Estimates, from a fitted model

For each compound: ML-estimated static dielectric constant; ML-estimated bulk modulus B [GPa]; ML-estimated highest phonon frequency [cm⁻¹]; ML-estimated melting point T_m [K]; ML-estimated formation energy [eV/atom]
Zr<sub>7</sub>Sn<sub>2</sub>O<sub>18</sub>: 23, 190, 746, 2279, -3.39
TbFeSe<sub>3</sub>: 21, 66, 245, 1391, -1.24
La<sub>2</sub>CaAl<sub>2</sub>O<sub>7</sub>: 22, 160, 756, 2088, -3.64
FeSeMoO<sub>6</sub>: 12, 60, 986, 974, -1.51
YZnO<sub>3</sub>: 14, 160, 652, 1884, -2.81
RhTiTaO<sub>6</sub>: 32, 210, 848, 1892, -2.53
Ce12H2O25 [C2/m]: 24, 180, 838, 2317, -3.54
P2SeO8: 6.3, 42, 1278, 686, -1.70
RhBr3: 6.4, 24, 247, 730, -0.59
Ca<sub>2</sub>MnGe<sub>2</sub>S<sub>7</sub>: 11, 46, 444, 1182, -1.21
SrHf<sub>0.85</sub>Ti<sub>0.15</sub>O<sub>3</sub> [Pm-3m]: 45, 160, 780, 2726, -3.65
ZnSn(GeO<sub>3</sub>)<sub>3</sub>: 8, 140, 941, 1647, -1.93
CdAs2Cl6O7: 5.2, 16, 911, 464, -0.84
NaMgVO<sub>4</sub>: 8, 80, 887, 1387, -2.63
Mn<sub>7</sub>CdSe<sub>12</sub>: 17, 53, 236, 1173, -0.66
LuO<sub>3</sub>Sc: 24, 180, 668, 2445, -3.91
Sr<sub>2</sub>Bi<sub>0.08</sub>Zn<sub>0.92</sub>Si<sub>2</sub>O<sub>7</sub>: 9, 100, 1015, 1823, -3.12
CdBi<sub>2</sub>H<sub>2</sub>Se<sub>4</sub>O<sub>14</sub>: 16, 43, 1274, 874, -1.04
Ba4GdB3Se10: 12, 34, 744, 1308, -1.47
Sr<sub>5</sub>Ta<sub>2.12</sub>Nb<sub>1.88</sub>O<sub>15</sub>: 35, 130, 900, 2056, -3.28
PdWO4: 12, 100, 885, 1396, -1.66
Hf<sub>3</sub>SnS<sub>8</sub> [P-1]: 20, 41, 356, 1476, -1.44
Sr<sub>2</sub>GdNbO<sub>6</sub>: 32, 140, 763, 2462, -3.37
KZr<sub>2</sub>As<sub>2.25</sub>Sb<sub>0.75</sub>O<sub>12</sub>: 11, 55, 992, 1655, -2.38